crystal & symmetry & system & functional & result \\
\hline
Ge$_{13}$S$_{3}$ & #63 & - & ML-HSE06 & mean atomic volume 23.4 Å^3/atom \\
ordered Hf$_{1.5}$Zr$_{2.5}$ThO$_{10}$ & #14 & 300 K & ML-r²SCAN & lattice thermal diffusivity 1.83 mm²/s \\